Machine-learning estimates, not calculations

TaP(001) (I4_1md) deposited on SrSi6N8(100) (Imm2) by ML-estimated r²SCAN+rVV10 (remark: this method failed a lab check: work of separation) → separation work 3.68 J/m^2
I4/mcm TlSe(100) on R-3m KLaTe2(0001) by ML-estimated r²SCAN+rVV10 → separation work 0.28 J/m^2
TiAl3(001) (I4/mmm) deposited on MgGeN2(010) (Pna2_1) by ML-estimated r²SCAN+rVV10 (remark: this method failed a lab check: work of separation) → separation work 2.84 J/m^2
CuZn(110)/tetragonal zirconia-type ZrO2(101) by ML-estimated r²SCAN+rVV10 (remark: this method failed a lab check: a work of adhesion's change between two substrates) → ideal work of separation (W_sep) 0.73 J/m^2